Estimates, from a fitted model

# ML-estimated highest zone-center phonon frequency [cm^-1]; ML-estimated melting point [K]
calcium titanium sodium oxide CaTi₂Na₂O₆ | 809, 1500
O₇S₃ | 1356, 220
DySi₂B₂ | 781, 1800
SmIr2B2 | 683, 2200
cerium terbium oxide Ce₀.₄₉Tb₀.₅₁O₁.₉ | 552, 2600
GdNbNi2O6 | 774, 2000
iron platinum sulfide Fe₀.₁₆Pt₂.₈₄S₄ | 382, 1300
RbAg₃(RuO₃)₂ | 671, 1200